Estimated by a model fitted to DFT

Compound, Symmetry, System, Functional, Remark, Result
zinc-blende GaAs, -, chlorine at an arsenic site paired with a cobalt atom at an interstitial site, estimated HSE06, shallow levels aren't counted, ε(+3/+1) above the valence band maximum 0.5 eV
wurtzite GaN, P63mc, C_Ga-Ga_i pair, ML-predicted HSE06, shallow levels aren't counted, position of the +2/+1 level above the VBM 2.48 eV
monoclinic HfO2, -, first-neighbour pair formed by the Y-on-Hf substitution and K at a site normally held by Hf, estimated HSE06, shallow levels aren't counted, transition level for 0/-2 relative to the VBM 1.2 eV
θ-Al2O3, C2/m, V_Al-Be_i complex, surrogate HSE06, shallow levels aren't counted, ε(0/-1) measured down from the conduction band edge 4.51 eV
4H-SiC, -, Al_C-H_i pair, ML-HSE06, -, binding energy of the pair in charge state +1 1.11 eV
cubic Y2O3, Ia-3, niobium atom occupying an yttrium site next to a Sb_Y substitution, ML-estimated HSE06, shallow levels aren't counted, transition level above valence band (-1/-2) 4.71 eV
monoclinic ZrO2, P21/c, complex of one Hf atom in place of a host Zr atom and Cl at a site normally held by O at nearest-neighbour separation, estimated HSE06, -, energy gain upon Cl_O(-1) + Hf_Zr(0) → Cl_O–Hf_Zr(-1) 0.16 eV
zinc-blende CdTe, -, single C atom replacing Cd with Br on the Te sublattice as its nearest neighbour, surrogate HSE06, -, fixed-charge binding energy (q = 0) 0.69 eV